Machine-learning estimates, not calculations

SrTiO3, F interstitial, q = +1, tetragonal; ML-predicted HSE06; migration barrier: 2.14 eV
fcc Au, substitutional Sn on the Au sublattice diffusing with a Au vacancy; ML-estimated r2SCAN; energy barrier for diffusion (excluding formation): 0.69 eV
HfO2 [P21/c], vanadium migration by the interstitial mechanism, monoclinic, charge +2; ML-estimated r²SCAN; migration barrier: 2.87 eV
MgO, +1 state of the interstitial Ni atom, rock-salt; estimated r2SCAN; migration enthalpy: 0.29 eV
TiO2 [P42/mnm], fluorine migration by the interstitial mechanism, rutile, charge +1; estimated r2SCAN; rate-limiting migration barrier: 1.54 eV
GaAs [F-43m], vacancy-assisted Fe on Ga sites (with V_Ga), q = -1, zinc-blende; surrogate r2SCAN; migration barrier: 2.13 eV
YF3, Te(F) diffusing via V(F), q = +2, orthorhombic; ML-estimated r2SCAN; rate-limiting migration barrier: 2.36 eV
monoclinic ZrO2, N_int^+1; estimated HSE06; long-range migration barrier: 2.53 eV
BAs [F-43m], vacancy-mediated beryllium diffusion, zinc-blende, on B's site, paired with a vacancy of B, charge -2; surrogate r2SCAN; kinetic barrier to long-range diffusion: 3.36 eV
SnO2, Y substituting Sn and migrating via a Sn vacancy [-5], rutile; surrogate r2SCAN; migration energy: 2.81 eV
Y3Al5O12, mobile interstitial Sn [+4], garnet; estimated r2SCAN; migration barrier: 1.67 eV
ZnSe [F-43m], Sn_i carrying total charge +4, zinc-blende; estimated r2SCAN; migration barrier: 1.7 eV
CaF2, +1 state of diffusing Cr interstitials, fluorite-type; estimated HSE06; migration energy: 1.88 eV
ZnO [P63mc], +2 state of the Pt interstitial, wurtzite; ML-estimated HSE06; migration barrier: 1.31 eV
germanium dioxide [P42/mnm, #136], vanadium diffusing interstitially, rutile, doubly positive; ML-predicted r2SCAN meta-GGA; migration barrier: 1.21 eV
ZrSiO4, interstitial S with charge 0, zircon-type; ML-estimated HSE06; kinetic barrier to long-range diffusion: 0.55 eV
Al2O3 [C2/m], Mn in interstitial configuration, q = +3, θ-phase; surrogate r2SCAN; migration barrier: 0.9 eV
NiSi2, O_Si–V_Si pair, fluorite-type; ML-estimated r2SCAN; rate-limiting migration barrier: 1.56 eV
bixbyite Y2O3, Mg_int in the 0 charge state; ML-estimated r2SCAN; hopping barrier for long-range diffusion: 1.07 eV
SiC [P63mc], F_C bound to a nearest-neighbour C vacancy in charge state -1, 4H; ML-estimated r2SCAN; migration barrier: 3.78 eV
rock-salt ZrN, Sr_N–V_N pair; ML-estimated r2SCAN; migration enthalpy: 3.76 eV
InGaZnO4 [P2/m], interstitial arsenic diffusion, ordered crystalline, charge +5; estimated r2SCAN; migration barrier: 1.96 eV
rhombohedral LaAlO3, S on interstitial sites [-2]; surrogate HSE06; diffusion barrier: 1.25 eV
C [Fd-3m], interstitial Zn diffusion, diamond-cubic, charge 0; ML-predicted r2SCAN; hopping barrier for long-range diffusion: 1.75 eV
zinc-blende GaP, mobile interstitial Ni, q = +1; ML-estimated r2SCAN; migration barrier: 0.39 eV
LiTaO3 [R3c], migration of interstitial In, rhombohedral, charge +1; estimated r2SCAN; hopping barrier for long-range diffusion: 1.27 eV
bixbyite In2O3, vacancy-assisted C on O sites (with V_O) in the 0 charge state; ML-HSE06; migration barrier: 1.94 eV
α-quartz SiO2, Sb_i, q = +1; surrogate r2SCAN; long-range migration barrier: 0.61 eV
CdTe [F-43m], Pt migration by the interstitial mechanism, zinc-blende, charge 0; estimated HSE06; migration energy: 0.69 eV
litharge-type SnO, interstitial N atoms, q = 0; ML-r2SCAN; migration energy: 1.3 eV
SiGe, ordered as zinc blende (the real alloy is random), Lu_int with charge +3; surrogate r2SCAN; diffusion barrier: 1.67 eV
cuprite Cu2O, Sn_i with charge +4; surrogate r2SCAN; activation energy for migration: 1.12 eV